Q: What does ML-DFT-r2SCAN give for the (0 0 1) surface of NbLi5O4 [C2/c]?
A: The surface energy σ is 0.54 J m⁻².

Task: estimate the ML-DFT-r2SCAN result for a TiAl3/ZnTe(001) Schottky junction.
Answer: specific interface energy γ_i 1.04 J m⁻²